- amorphous B85Al15 oxynitride with 47% N: ML-r2SCAN (remark: a learned potential made the glass) static dielectric constant 5.11
- amorphous Ti56Ta44 oxide: ML-r2SCAN (remark: a learned potential made the glass) static dielectric constant 24.5
- non-crystalline silicon magnesium oxynitride (Mg/(Si+Mg) = 0.36, N/(N+O) = 0.11): ML-r2SCAN (remark: a learned potential made the glass) static dielectric constant 6.65
- amorphous Si68Y18Al14 oxynitride with 50% N: ML-r2SCAN (remark: a learned potential made the glass) static dielectric constant 9.7
- non-crystalline Ge0.54Se0.41S0.05: ML-r2SCAN (remark: a learned potential made the glass) static dielectric constant 21.0
- non-crystalline Al0.6Nb0.24Mg0.16O1.66: ML-r2SCAN (remark: a learned potential made the glass) static dielectric constant 12.3
- non-crystalline phosphorus aluminum oxynitride (Al/(P+Al) = 0.36, N/(N+O) = 0.1): ML-r2SCAN (remark: a learned potential made the glass) static dielectric constant 5.06
- non-crystalline silicon-carbon-hydrogen (20 at.% Si, 77 at.% C and 3 at.% H, ρ = 2.841 g/cm³): ML-r2SCAN (remark: a learned potential made the glass) static dielectric constant 15.0